Estimates, from a fitted model

Columns: ML-estimated band gap [eV]; ML-estimated Debye temperature [kelvin]; ML-estimated volume modulus [GPa]; ML-estimated T_m [kelvin]
SrTlSe3 1.4, 171, 32, 983
Mn0.2Re1.8Sb4O13 1.9, 257, 39, 941
Zr2P2O 0.79, 404, 130, 2072
PRb3S4 3.6, 169, 18, 988
TlInAs2Se6 1.5, 159, 25, 738
W0.97Mo0.03O3 2.8, 396, 110, 1641
Ca2SmNbO6 3.9, 482, 140, 2455
Nd0.87Y0.13VO4 (I4_1/amd, No. 141) 3.6, 403, 120, 2013
RbAgPS3 2.9, 195, 23, 870
As0.02HgRbSb0.98Se3 1.7, 131, 19, 777
Sn0.8Ge0.2Se 0.9, 189, 34, 896
Ta0.8Nb0.2S3 0.9, 250, 39, 1305
Ca5P3 1.5, 376, 50, 1755
ZnSe0.98O0.02 2.6, 274, 64, 1711
Nd2Pt0.2Ir1.8O7 (Fd-3m, No. 227) 0.13, 403, 190, 1889
Ta0.9Nb0.1NO 2.2, 489, 290, 2125